Properties predicted by machine learning for materials that may not exist (not simulated directly)

CdVO$_{3}$Br (Pnma) was studied in ML-HSE06 hybrid DFT, where its high-frequency relative permittivity equals 3.9. Y$_{3}$LuIn$_{4}$O$_{12}$ (P6$_{3}$cm) was studied in ML-r2SCAN meta-GGA, where its high-frequency relative permittivity equals 4.1. Within ML-r2SCAN meta-GGA, Ba$_{7}$NbSi$_{2}$N$_{9}$ (P2$_{1}$) is found to have a high-frequency relative permittivity of 5.7. Within ML-HSE06, on the structure from r2SCAN, Ca4Hf4GaB7O24 (Imm2) is found to have a high-frequency dielectric constant (HSE06) of 3.3. Within ML-HSE06 hybrid DFT, InCr$_{3}$Te$_{3}$ (P6$_{3}$/m) is found to have a high-frequency relative permittivity of 13. Within ML-r2SCAN meta-GGA, Rb$_{2}$AgI (P4/mmm) is found to have an ε$_{∞}$ (r2SCAN) of 4.0. Within ML-HSE06 hybrid DFT, GeSi$_{7}$O$_{16}$ (P3$_{1}$21) is found to have a high-frequency relative permittivity of 2.4. Within ML-HSE06 hybrid DFT, Ra$_{2}$SrCaMn$_{5}$F$_{18}$ (R-3) is found to have a high-frequency relative permittivity of 2.3. Within ML-r2SCAN meta-GGA, CaY$_{2}$Te$_{4}$ (P-1) is found to have an ε$_{∞}$ (r2SCAN) of 7.4. Within ML-r2SCANh, zinc indate (ZnIn$_{2}$O$_{4}$) (Fd-3m) is found to have a high-frequency relative permittivity of 3.9. Sr4Lu7H3O16 (P2/m) was studied in ML-r2SCAN meta-GGA, where its high-frequency relative permittivity equals 3.6. Within ML-r2SCAN and r2SCAN+rVV10, HgAl2SiAs4 (I-42m) is found to have a high-frequency relative permittivity of 11. Within ML-r2SCAN meta-GGA, Al4Sb3P (P-43m) is found to have an ε$_{∞}$ (r2SCAN) of 10. TiNi4As3O14 (P-1) was studied in ML-HSE06 hybrid DFT, where its high-frequency relative permittivity equals 4.0. KMoO$_{4}$F$_{2}$ (Cc) was studied in ML-HSE06 hybrid DFT, where its high-frequency relative permittivity equals 2.6. CdC4O4 (I4/mcm) was studied in ML-HSE06 hybrid DFT, where its high-frequency relative permittivity equals 3.3.